Estimated by a model fitted to DFT

surrogate hybrid DFT (HSE06) predicts that B on C's site next to Sn on C's site in 4H-SiC (space group P63mc) has a binding energy (B(C)⁻ + Sn(C)⁺ → (B(C)–Sn(C))⁰, positive if bound) of 1.04 eV. estimated hybrid DFT (HSE06) gives a copper–tin defect pair (Cu(Ga)–Sn(Ga)) in monoclinic gallia a binding energy (Cu(Ga)²⁻ + Sn(Ga)⁺ → (Cu(Ga)–Sn(Ga))⁻, positive if bound) of 0.88 eV. ML-estimated hybrid DFT (HSE06) gives an indium–nickel defect pair (In(Hf)–Ni(i)) in monoclinic hafnium dioxide a binding energy (In(Hf)⁻ + Ni(i)²⁻ → (In(Hf)–Ni(i))³⁻, positive if bound) of 0.28 eV. ML-hybrid DFT (HSE06) predicts that Zn on Si's site next to interstitial Cl in diamond cubic Si (space group Fd-3m) has a binding energy (n-type limit, E_F = E_c, positive if bound) of 1.44 eV. surrogate hybrid DFT (HSE06) predicts that S on N's site next to interstitial vanadium (V, which isn't a vacancy) in wurtzite GaN (space group P63mc) has a binding energy (neutral defects, positive if bound) of 0.2 eV. ML-hybrid DFT (HSE06) gives a carbon–fluorine defect pair (C(Al)–F(O)) in theta-aluminium oxide a binding energy (C(Al)⁻ + F(O)⁺ → (C(Al)–F(O))⁰, positive if bound) of 1.69 eV. ML-predicted hybrid DFT (HSE06) gives a lanthanum–oxygen defect pair (La(Zr)–O(i)) in HZO (space group Pc, #7) (atomically ordered alloy) a binding energy (neutral defects, positive if bound) of 0.8 eV.